A machine-learned model estimated all of the following values to approximate the stated functional; they are not calculations or measurements. Some random noise has been added.

For the work of separation of a film of Ag(001) on PdCoO2(01-12) with Cl at 0.40 monolayer coverage at the interface (remark: this method has passed no lab check, and failed one on pairs that react), ML-r2SCAN+rVV10 yields 0.8 J m-2.
The ML-DFT-r2SCAN value of the work of adhesion (energy per area to part the interface into relaxed surfaces, leaving the impurity where the energy is lower) for an interface holding H at a dose of 9.2e14 cm^-2 between CuPd(110) and YF3(001) (remark: not checked against measurements) is about 0.21 J m-2.
With the ML-DFT-HSE06 functional, the E_bind (energy released on pairing) for neutral pair from neutral constituents for a Bi–W defect pair (Bi_Ge–W_i) in zinc blende Si0.5Ge0.5 (ordered alloy phase) works out to about 0.2 eV.
The short answer is that the ML-DFT-r2SCAN interfacial segregation energy for substitutional S on the Si site at the interface that Si(110) forms with CuAl (relaxed from COD 9017528) (remark: an idealized interface) is -2.22 eV.
Here the binding energy (positive if they attract) (between neutral defects) for the P–Zn complex (P_Ge–Zn_Ge) in diamond-cubic germanium is given by ML-DFT-HSE06 as 1.67 eV.
ML-DFT-HSE06 | a vacant site bordered by two In in substitutional positions in silicon with a single Cu interstitial attached | incremental binding energy (separate cluster and interstitial minus the combined complex, all neutral) | 2.27 eV
In the case of a layer of RuAl(110) on a substrate of YAlO3(100) with S at a dose of 5.3e14 cm^-2 sandwiched between them (remark: not checked against measurements), the interfacial work of separation (both surfaces relaxed, impurity retained by the one that binds it more strongly) from ML-DFT-r2SCAN is 0.2 J m-2.
Going by ML-r2SCAN+rVV10, the interfacial work of separation (both surfaces relaxed, impurity retained by the one that binds it more strongly) for Rh(111) deposited over B at 9.3 atoms per nm² on Sr2TiO4(001) (remark: this method failed a lab check: a work of adhesion's change between two substrates) should be about 3.04 J m-2.
This section concerns P on Hf's site next to Ti on Hf's site in HfZrO4 (Pc, an ordered alloy), whose pair binding energy (neutral defects, energy released on pairing) in ML-DFT-HSE06 is 1.28 eV.
Within ML-r2SCAN+rVV10, the relaxed separation work (lower of the values for leaving the impurity on the film or on the substrate) for Cr(110) on PbWO4(101) with C at 3/4 monolayer coverage between them (remark: this method failed a lab check: a work of adhesion's change between two substrates) comes to 0.6 J m-2.
The short answer is that the ML-DFT-r2SCAN segregation energy (best interface site versus semiconductor bulk, negative values favour pile-up) for Y5Ge3 on Si(100) with an extra Ru atom between lattice sites at the interface (remark: an idealized interface) is -2.05 eV.
[ML-DFT-HSE06] The binding energy (positive if they attract) (between neutral defects) for Cl on As's site next to interstitial Mn in zinc-blende AlAs (F-43m) is about 1.1 eV.
For a nearest-neighbor Sr_Si–Ru_i pair in silicon, the E_b for neutral pair from neutral constituents (energy released on pairing) at the ML-DFT-HSE06 level of theory is about 2.5 eV.
What does ML-DFT-HSE06 give for the binding energy (positive if they attract) (between neutral defects) of a defect pair of an oxygen monovacancy and strontium substituting for zirconium in zircon (ZrSiO$_4$)? 7.2 eV.
If you need the relaxed separation work for V(110) on Y2O3(110) with 1.1e15 H atoms per square centimetre between them (remark: not checked against measurements), ML-DFT-r2SCAN gives about 0.8 J m-2.
The entry for the vacancy-Bi pair (V$_{\mathrm{O}}$–Bi$_{\mathrm{O}}$) in anatase titanium dioxide records the ML-DFT-HSE06 binding energy (neutral pair from neutral constituents, > 0 is attractive) as 2.2 eV.
